Estimated by a model fitted to DFT

crystal; method; separation work [J m-2]
cubic PtIn2 (110) on top of orthorhombic V3B4 (001); ML-estimated r²SCAN+rVV10; 2.9
cubic LiZn (111) on top of orthorhombic Ga (111); ML-estimated r²SCAN+rVV10; 1.7